Surrogate-model predictions

estimated hybrid DFT (HSE06) run on SiC in #186, migration of the F_Si–V_Si pair, 4H, charge state -1 finished: migration barrier = 6.5 eV